ML estimates (not calculations)

crystal  symmetry  functional  ionic dielectric constant
Rb6Te3Br8Cl6F4  P-1, no. 2  ML-PBEsol+U  5
Ba2ZnAs2  Ibam, no. 72  ML-r2SCAN and r2SCAN+rVV10  11
DySCl  Pmmn, no. 59  ML-r2SCAN and r2SCAN+rVV10  5
Li2SO3  P2_1/c, no. 14  ML-r2SCAN meta-GGA  2.9